compound	space group	theory	average phonon frequency ⟨ω⟩ [1/cm]
Hf₃Zr₆Fe₄MoN₁₈	P1̄, #2	ML-r2SCAN meta-GGA	372
Nb4MoS4	I4/m	ML-r2SCAN+rVV10	236
Ti2GeWN6	Cc	ML-r2SCAN meta-GGA	424
Ca2Sb2O7	P-1	ML-r2SCAN meta-GGA	363